Surrogate-model predictions

Formula, Symmetry, Case, Functional, Remark, Result
AlN (aluminium nitride), -, complex formed by Nb incorporated on the Al sublattice and O incorporated on the N sublattice, ML-HSE06 hybrid DFT, shallow levels aren't counted, transition level ε(2+/3+) measured from the VBM 2.08 eV
Ge (germanium), -, complex formed by a substitutional Ba dopant and an interstitial vanadium atom, ML-HSE06 hybrid DFT, shallow levels aren't counted, transition level ε(0/1+) measured from the VBM 0.39 eV
2H-moly disulfide, P6_3/mmc, complex formed by Li incorporated on the Mo sublattice and N incorporated on the S sublattice, ML-predicted HSE06 hybrid DFT, shallow levels aren't counted, transition level ε(2−/1−) measured from the VBM 0.76 eV
C (carbon), Fd-3m, complex formed by a substitutional H dopant and a substitutional Pt dopant, ML-predicted HSE06 hybrid DFT, shallow levels aren't counted, transition level ε(2−/1−) measured from the VBM 3.98 eV
α-quartz silicon(IV) oxide, -, complex formed by Y incorporated on the Si sublattice and an interstitial Cu atom, ML-HSE06 hybrid DFT, shallow levels aren't counted, transition level ε(0/1+) measured from the VBM 2.63 eV
m-hafnium(IV) oxide, -, complex formed by B incorporated on the Hf sublattice and Na incorporated on the Hf sublattice, ML-HSE06 hybrid DFT, shallow levels aren't counted, transition level ε(1−/0) measured from the VBM 0.96 eV
GaN (gallium mononitride), -, complex formed by C incorporated on the Ga sublattice and W incorporated on the Ga sublattice, ML-predicted HSE06 hybrid DFT, shallow levels aren't counted, transition level ε(2+/3+) measured from the VBM 1.51 eV
alpha-aluminum(III) oxide, R-3c, complex formed by Sn incorporated on the Al sublattice and a vacancy on the Al sublattice, surrogate HSE06 hybrid DFT, shallow levels aren't counted, transition level ε(1+/2+) measured from the VBM 0.56 eV
InGaZnO4 (indium gallium zinc oxide), P2/m, "complex formed by Sn incorporated on the Ga sublattice and an interstitial Fe atom, modeled as an ordered alloy", ML-predicted HSE06 hybrid DFT, shallow levels aren't counted, transition level ε(2+/3+) measured from the VBM 1.16 eV
β-carborundum, -, complex formed by Bi incorporated on the Si sublattice and Y incorporated on the Si sublattice, ML-estimated HSE06 hybrid DFT, shallow levels aren't counted, transition level ε(0/1+) measured from the VBM 0.29 eV
rutile TiO2, P42/mnm, Re on Ti's site next to Sr on Ti's site, ML-predicted HSE06 hybrid DFT, shallow levels aren't counted, transition level ε(0/1+) measured from the VBM 2.12 eV
zinc-blende ZnS, F-43m, complex formed by Sb incorporated on the Zn sublattice and W incorporated on the Zn sublattice, ML-predicted HSE06 hybrid DFT, shallow levels aren't counted, transition level ε(1−/0) measured from the VBM 2.53 eV
β-gallium sesquioxide, C2/m, complex formed by Lu incorporated on the Ga sublattice and N incorporated on the O sublattice, ML-estimated HSE06 hybrid DFT, shallow levels aren't counted, transition level ε(2+/4+) measured from the VBM 0.76 eV
hexagonal lanthanum sesquioxide, -, complex formed by Te incorporated on the O sublattice and a vacancy on the O sublattice, ML-predicted HSE06 hybrid DFT, shallow levels aren't counted, transition level ε(0/1+) measured from the VBM 4.25 eV
rutile tin(IV) oxide, -, complex formed by Mo incorporated on the Sn sublattice and N incorporated on the O sublattice, ML-predicted HSE06 hybrid DFT, shallow levels aren't counted, transition level ε(5+/6+) measured from the VBM 0.13 eV
monoclinic zirconium(IV) oxide, -, complex formed by Al incorporated on the Zr sublattice and an interstitial K atom, estimated HSE06 hybrid DFT, shallow levels aren't counted, transition level ε(0/1+) measured from the VBM 0.68 eV
cubic Sc2O3, Ia-3, F on O's site next to Re on Sc's site, ML-predicted HSE06 hybrid DFT, shallow levels aren't counted, transition level ε(3−/2−) measured from the VBM 5.5 eV
ceria (ceric oxide), -, complex formed by Hf incorporated on the Ce sublattice and an interstitial H atom, ML-estimated HSE06 hybrid DFT, shallow levels aren't counted, transition level ε(0/1+) measured from the VBM 3.41 eV
bixbyite diindium trioxide, Ia-3, complex formed by C incorporated on the O sublattice and an interstitial Li atom, ML-HSE06 hybrid DFT, shallow levels aren't counted, transition level ε(1+/3+) measured from the VBM 2.32 eV
ZnTe (zinc telluride), -, complex formed by La incorporated on the Zn sublattice and P incorporated on the Zn sublattice, surrogate HSE06 hybrid DFT, shallow levels aren't counted, transition level ε(0/2+) measured from the VBM 0.91 eV
ZnO (zinc monoxide), -, complex formed by Ba incorporated on the Zn sublattice and Be incorporated on the Zn sublattice, ML-estimated HSE06 hybrid DFT, shallow levels aren't counted, transition level ε(0/1+) measured from the VBM 0.32 eV
tungstenite (tungsten(IV) sulfide), P6_3/mmc, complex formed by P incorporated on the W sublattice and a vacancy on the W sublattice, ML-predicted HSE06 hybrid DFT, shallow levels aren't counted, transition level ε(3−/2−) measured from the VBM 1.3 eV
hexagonal boron nitride, -, complex formed by a vacancy on the B sublattice and an interstitial K atom, estimated HSE06 hybrid DFT, shallow levels aren't counted, transition level ε(0/1+) measured from the VBM 0.17 eV
Si (elemental silicon), -, complex formed by an interstitial Mn atom and an interstitial Mn atom, surrogate HSE06 hybrid DFT, shallow levels aren't counted, transition level ε(0/1+) measured from the VBM 0.87 eV
sinoite (disilicon dinitride oxide), -, complex formed by Be incorporated on the Si sublattice and an interstitial Be atom, ML-HSE06 hybrid DFT, shallow levels aren't counted, transition level ε(2−/0) measured from the VBM 5.53 eV
CuAu-I ordered InGaAs2, P-4m2, "Re on Ga's site next to a vacancy of As, an ordered alloy", surrogate HSE06 hybrid DFT, shallow levels aren't counted, transition level ε(0/1+) measured from the VBM 0.6 eV
GaP (gallium monophosphide), -, complex formed by Na incorporated on the Ga sublattice and S incorporated on the P sublattice, ML-predicted HSE06 hybrid DFT, shallow levels aren't counted, transition level ε(1−/0) measured from the VBM 0.24 eV
HfSiO4, I41/amd, Sb on Si's site next to Y on Hf's site, surrogate HSE06 hybrid DFT, shallow levels aren't counted, transition level ε(2−/0) measured from the VBM 5.01 eV
CaF2, Fm-3m, B on Ca's site next to Y on Ca's site, ML-predicted HSE06 hybrid DFT, shallow levels aren't counted, transition level ε(1−/0) measured from the VBM 8.39 eV
InP (indium monophosphide), -, complex formed by Ga incorporated on the P sublattice and a vacancy on the In sublattice, ML-estimated HSE06 hybrid DFT, shallow levels aren't counted, transition level ε(1+/2+) measured from the VBM 0.28 eV